Predictions of a model fitted to DFT for real and hypothetical materials

We ran an ML model of a dielectric-dependent hybrid with spin–orbit coupling on Sr0.5Ca0.5SnO3/PbTiO3 on LaScO3(001) (remark: this method failed a lab check) and found that its VBO (Sr0.5Ca0.5SnO3 relative to PbTiO3) is -1.8 eV.